Machine-learning estimates (not calculations).

| compound | space group | method | result |
|---|---|---|---|
| CsRbNi$_2$NbTe$_4$ | P2, #3 | ML-r²SCAN | r2SCAN gap without the coupling 0.32 eV |
| CsIn(BF$_4$)$_2$ | P$\bar{3}$, #147 | ML-r²SCAN | total infrared intensity 4420 km/mol |